Approximate values from a learned model for known or invented materials:

Task: estimate the ML-DFT (r2SCAN) result for Fe2AuIn8 (space group P4/mmm).
Answer: product of electrical resistivity ρ and carrier mean free path λ 24 ×10⁻¹⁶ Ω m²